Estimated by a model fitted to DFT

ML-HSE06 run on hafnon (HfSiO4), nearest-neighbor pair of Fe replacing a Si atom and a Be_Si substitution finished: binding energy (positive if they attract) (between neutral defects) = 0.94 eV
surrogate HSE06 run on wurtzite GaN, extra F atom between lattice sites with substitutional La on the Ga site as its nearest neighbour finished: binding energy of the +2 complex = 0.5 eV
ML-estimated HSE06 run on zinc-blende GaP (F-43m), Ag_Ga-Re_Ga complex finished: stabilization energy of the pair in Ag_Ga(-2) + Re_Ga(0) → Ag_Ga–Re_Ga(-2) = 0.17 eV
surrogate HSE06 run on germanium, substitutional B on the Ge site in the first coordination shell of F at an interstitial site finished: binding energy for all-neutral constituents = 0.96 eV